Surrogate-model predictions

Calculations on I41/amd Mg2NF (101) on a Pbcm TlF (001) substrate with ML-estimated r2SCAN+rVV10 yield a work of separation of 0.73 J/m². With ML-estimated r2SCAN+rVV10, we obtain for Fm-3m Au(111) on Fm-3m Rh(111) a work of separation of 3.14 J/m². With ML-estimated r2SCAN+rVV10, we obtain for I41/amd WB (112) on a Fm-3m Co2FeAl (110) substrate a work of separation of 4.12 J/m². Calculations on P42/nmc HfO2 (001) on a F-43m InP (110) substrate with ML-estimated r2SCAN+rVV10 yield a work of separation of 0.7 J/m². Calculations on I4/mmm TiH2 (112) on a Fm-3m BaSe (100) substrate with ML-estimated r2SCAN+rVV10 (remark: this method failed a lab check: work of separation) yield a work of separation of 1.05 J/m². With ML-estimated r2SCAN+rVV10, we obtain for P63/mmc Ru2B3 (10-10) on a F-43m YNiSb (110) substrate (remark: this method failed a lab check: work of separation) a work of separation of 2.8 J/m². Calculations on Tl (0001) on a MgTiO3 (0001) (ilmenite type) substrate with ML-estimated r2SCAN+rVV10 (remark: this method failed a lab check: a work of adhesion's change between two substrates) yield a work of separation of 0.67 J/m². With ML-estimated r2SCAN+rVV10, we obtain for Cmce KO(010) on P63/mmc InSe(0001) a work of separation of 0.35 J/m². With ML-estimated r2SCAN+rVV10, we obtain for R-3c PrAlO3(01-12) on F-43m AlP(100) a work of separation of 2.13 J/m². Calculations on P-62m Pd2Si (11-21) on a P-6m2 LiPd (10-11) substrate with ML-estimated r2SCAN+rVV10 yield a work of separation of 2.86 J/m². With ML-estimated r2SCAN+rVV10, we obtain for Pm-3m Ti3AlN(100) on P4/mbm Nb3B2(100) a work of separation of 3.79 J/m². Calculations on Pnma Pd3B (110) on a P6/mmm ThIr5 (11-21) substrate with ML-estimated r2SCAN+rVV10 yield a work of separation of 4.09 J/m². With ML-estimated r2SCAN+rVV10, we obtain for Pnma SnSe (100) on a F-43m YNiSb (110) substrate a work of separation of 1.11 J/m². With ML-estimated r2SCAN+rVV10, we obtain for P-43m Cu3TaS4(110) on P-4m2 AlGaAs2(112) [zincblende (110)] a work of separation of 0.89 J/m². Calculations on P63/mmc Ti (0001) on a P6/mmm LaCu2 (10-11) substrate with ML-estimated r2SCAN+rVV10 yield a work of separation of 2.91 J/m². With ML-estimated r2SCAN+rVV10, we obtain for P63/mmc ZrNi3 (10-10) on a P6/mmm ThIr5 (11-21) substrate a work of separation of 4.58 J/m². With ML-estimated r2SCAN+rVV10, we obtain for I4/m Ta4N5 (100) on a P4/mmm BaNb7O9 (001) substrate a work of separation of 1.72 J/m². Calculations on Pm-3m BaMoO3 (100) on a P-3m1 CaI2 (0001) substrate with ML-estimated r2SCAN+rVV10 (remark: this method failed a lab check: work of separation) yield a work of separation of 0.48 J/m². Calculations on P63/mmc Mg (10-10) on a P6/mmm Li3N (11-20) substrate with ML-estimated r2SCAN+rVV10 (remark: this method failed a lab check: work of separation) yield a work of separation of 1.34 J/m². Calculations on Al3Sc (111) on a BeO (10−10) (wurtzite type) substrate with ML-estimated r2SCAN+rVV10 (remark: this method failed a lab check: a work of adhesion's change between two substrates) yield a work of separation of 0.63 J/m². Calculations on R-3c InF3 (01-12) on a P63/mmc InGaO3 (0001) substrate with ML-estimated r2SCAN+rVV10 yield a work of separation of 1.4 J/m². With ML-estimated r2SCAN+rVV10, we obtain for R32 Ni3Se2 (01-12) on a F-43m YPtSb (110) substrate (remark: this method failed a lab check: work of separation) a work of separation of 1.25 J/m². Calculations on C2/m Pt3Si (11-1) on a Pm-3m PaIr3 (100) substrate with ML-estimated r2SCAN+rVV10 yield a work of separation of 4.08 J/m². With ML-estimated r2SCAN+rVV10, we obtain for Pm-3m HoTl (110) on a P2/c InNbO4 (110) substrate (remark: this method failed a lab check: work of separation) a work of separation of 2.69 J/m². With ML-estimated r2SCAN+rVV10, we obtain for Fm-3m TbTe (100) on a P6/mmm LaZn5 (11-21) substrate a work of separation of 1.22 J/m². With ML-estimated r2SCAN+rVV10, we obtain for P4/mmm FePt (001) on an I41/amd TiO2 (101) substrate (remark: this method failed a lab check: work of separation) a work of separation of 1.8 J/m². Calculations on Fm-3m Th (111) on a Fm-3m SnTe (100) substrate with ML-estimated r2SCAN+rVV10 (remark: this method failed a lab check: work of separation) yield a work of separation of 2.09 J/m². With ML-estimated r2SCAN+rVV10, we obtain for Fm-3m Ir (111) on a Fm-3m ZrB12 (100) substrate a work of separation of 4.88 J/m². Calculations on P63/mmc Pr (0001) on a Fd-3m Si (100) substrate with ML-estimated r2SCAN+rVV10 (remark: this method failed a lab check: work of separation) yield a work of separation of 2.78 J/m². With ML-estimated r2SCAN+rVV10, we obtain for Fm-3m Co(111) on R-3c InF3(01-12) (remark: this method failed a lab check: work of separation) a work of separation of 0.96 J/m². Calculations on P63/mmc Ti2AlC (0001) on a C2/c Y2MoO6 (010) substrate with ML-estimated r2SCAN+rVV10 (remark: this method failed a lab check: work of separation) yield a work of separation of 4.07 J/m². Calculations on P63/mmc Zr2InN (10-10) on a Cmcm CaAg (010) substrate with ML-estimated r2SCAN+rVV10 yield a work of separation of 1.03 J/m².